Estimated by a model fitted to DFT

Within ML-r2SCAN+rVV10, Nb (111) deposited on IrGe4 (0001) is found to have a work of separation of 4.2 J/m².